Sr2ScSbO6 [No. 225]
functional: ML-r2SCAN
CBM effective mass: 0.50 m0

Al4B20Fe76 glass
functional: ML-r2SCAN
remark: a learned potential made the glass
formation energy: 0.01 eV/atom